Estimated by a model fitted to DFT

When Sr(001) on HfGeO4(001) (scheelite structure) is calculated with surrogate r²SCAN+rVV10 (remark: this method failed a lab check: a work of adhesion's change between two substrates), the work of separation is 2.23 J m-2.

When fluorite-type praseodymium dihydride (110) grown on rhombohedral antimony(0001) is calculated with surrogate r²SCAN+rVV10, the work of separation is 0.92 J m-2.